Compound; Symmetry; System; Method; Remark; Result
LiBe4P3; Cm, no. 8; temp. 300 K; ML-r2SCAN meta-GGA; -; kL (no isotope scattering) 9.9 W/(m K)
Sc2TiNi2; P4/mbm, no. 127; -; ML-r2SCAN meta-GGA; -; ħω_p 2.66 eV
LuSi on top of BP (001); -; -; ML-r2SCAN meta-GGA; -; interface energy E_int 0.80 J m-2
Sr6ZrGe2PbO13; C2/m, no. 12; interstitial H atom; ML-HSE06 hybrid DFT; further charges may be stable; donor level (0/+1) above Ev 2.74 eV
glassy Si0.7Ca0.21Mg0.09OxNy (N/(N+O) = 0.13); -; -; ML-r2SCAN+rVV10; a learned potential made the glass; formation energy E_f -2.80 eV/atom
TiAl (101) bonded to BaWO4 (101); -; -; ML-r2SCAN+rVV10 with HSE06 band edges; -; electron injection barrier 1.33 eV
LiAgSe; Pnma; (001) surface, from the bulk band edges; ML-r2SCAN meta-GGA; -; ionization potential 4.64 eV
interface between IrZr and a-SiO2; -; -; ML-r2SCAN meta-GGA; a learned potential made the glass; unrelaxed work of separation 2.07 J m-2